Machine-learning estimates, not calculations

molybdenum (space group Im-3m), V_Mo-mediated Na_Mo diffusion, bcc; surrogate DFT-r2SCAN; migration barrier: 1.58 eV
gallium antimonide (space group F-43m), V_Ga-mediated Hf_Ga diffusion, zinc-blende, charge state 0; estimated DFT-r2SCAN; migration barrier: 1.91 eV
tin dioxide (space group P42/mnm), interstitial Co diffusion, rutile, charge state 0; estimated DFT-HSE06; migration barrier: 0.3 eV
gallium phosphide (space group F-43m), interstitial S diffusion, zinc-blende, charge state +1; estimated DFT-r2SCAN; migration barrier: 1.18 eV
ZnTe (space group F-43m), Mn migration by the interstitial mechanism, zinc-blende, charge +1; ML-predicted DFT-HSE06; migration barrier: 0.34 eV
zirconium silicate (space group I41/amd), V_O-mediated Te_O diffusion, zircon-type, charge state +2; ML-predicted DFT-r2SCAN; migration barrier: 3.16 eV
Ge (space group Fd-3m), Ga migration by the interstitial mechanism, diamond-cubic, charge -1; ML-predicted DFT-r2SCAN; migration barrier: 0.83 eV
titanium dioxide (space group I41/amd), interstitial Cu diffusion, anatase, charge state +3; ML-estimated DFT-r2SCAN; migration barrier: 1.07 eV
carbon (space group Fd-3m), interstitial Zr diffusion, diamond-cubic, charge state +1; surrogate DFT-r2SCAN; migration barrier: 2.45 eV
CdTe (space group F-43m), Ta migration by the vacancy mechanism, zinc-blende, on Cd's site, paired with a vacancy of Cd, charge +1; estimated DFT-HSE06; migration barrier: 1.64 eV
hafnia (space group Pca21), interstitial As diffusion, polar orthorhombic, charge state +3; ML-DFT-r2SCAN; migration barrier: 2.16 eV
aluminum arsenide (space group F-43m), V_Al-mediated Sr_Al diffusion, zinc-blende, charge state -4; ML-DFT-r2SCAN; migration barrier: 2.29 eV
silicon carbide (space group F-43m), interstitial Bi diffusion, 3C, charge state 0; estimated DFT-r2SCAN; migration barrier: 1.61 eV
silicon (space group Fd-3m), interstitial Pd diffusion, diamond-cubic, charge state +1; ML-DFT-HSE06; migration barrier: 0.28 eV
BAs (space group F-43m), Hf migration by the interstitial mechanism, zinc-blende, charge +1; surrogate DFT-r2SCAN; migration barrier: 2.78 eV
IGZO (space group P2/m), interstitial As diffusion, ordered crystalline, charge state -1; ML-estimated DFT-r2SCAN; migration barrier: 0.75 eV